Machine-learning estimates for possibly hypothetical materials (not simulated directly)

Y6MgSn2S14 in P3 by ML-DFT (r2SCAN) → static permittivity 17.8
AlVO<sub>4</sub> (aluminum vanadium oxide) in No. 65 by ML-DFT (r2SCAN) → static permittivity 73
monoclinic Ag4 In4 S6 Se1 Te1 in C2, no. 5 by ML-DFT (r2SCAN) → static permittivity 10.5
TlPSe2O2 in C2 by ML-DFT (r2SCAN) → static permittivity 14.4
Zn2Zr5O12 in P-1 by ML-DFT (r2SCAN) → static permittivity 22.8
Mg<sub>3</sub>Al<sub>8</sub>Si<sub>3</sub>P<sub>14</sub> in No. 1 by ML-DFT (r2SCAN) → static permittivity 9.8
Ba2Zn(OH)6 in P21/c by ML-r2SCAN+U, with HSE06's ε∞ → static permittivity 13.9
RbLuO<sub>2</sub> (rubidium lutetium oxide) in No. 4 by ML-r2SCANh → static permittivity 11.1
Sr<sub>2</sub>NbVO<sub>6</sub> (strontium niobium vanadium oxide) in No. 87 by ML-r2SCAN+U and HSE06 → static permittivity 30.0
Sr<sub>3</sub>Ca<sub>4</sub>Zr<sub>2</sub>Ti<sub>2</sub>MoN<sub>12</sub> in No. 11 by ML-DFT (r2SCAN) → static permittivity 37.8
GeAs<sub>2</sub>O<sub>4</sub> in No. 158 by ML-DFT (r2SCAN) → static permittivity 7.0
La<sub>2</sub>FeNbO<sub>7</sub> (lanthanum iron niobium oxide) in No. 74 by ML-r2SCAN+U and HSE06 → static permittivity 54.5
LuTaO<sub>4</sub> (lutetium tantalum oxide) in No. 109 by ML-r2SCAN+U, with HSE06's ε∞ → static permittivity 34.9
CaMn<sub>2</sub>F<sub>6</sub> (calcium manganese fluoride) in No. 136 by ML-r2SCAN+U and HSE06 → static permittivity 7.0
CsCeS2 in R-3m by ML-r2SCAN+rVV10 and HSE06 → static permittivity 11.3
HgGa<sub>4</sub>P<sub>4</sub>Te in No. 160 by ML-r2SCAN and r2SCAN+rVV10 → static permittivity 14.0
BaSrGa<sub>2</sub>Se<sub>5</sub> (barium strontium gallium selenide) in No. 15 by ML-r2SCAN and r2SCAN+rVV10 → static permittivity 11.8
La<sub>2</sub>HfSe<sub>5</sub> (lanthanum hafnium selenide) in No. 62 by ML-DFT (r2SCAN) → static permittivity 21.7
CsFeTe<sub>2</sub> (cesium iron telluride) in No. 119 by ML-r2SCAN and r2SCAN+rVV10 → static permittivity 11.5
CaGa<sub>6</sub>Se<sub>10</sub> (calcium gallium selenide) in No. 5 by ML-r2SCAN and r2SCAN+rVV10 → static permittivity 10.5
LiBeBO<sub>3</sub> in No. 2 by ML-PBE0 → static permittivity 5.86
CaYAgTe<sub>3</sub> (calcium yttrium silver telluride) in No. 63 by ML-HSEsol → static permittivity 17.6
Zr<sub>3</sub>PbO<sub>8</sub> (zirconium lead oxide) in No. 31 by ML-DFT (r2SCAN) → static permittivity 34.8
Sr<sub>2</sub>Ag<sub>2</sub>TeSF<sub>2</sub> in No. 99 by ML-DFT (r2SCAN) → static permittivity 15.0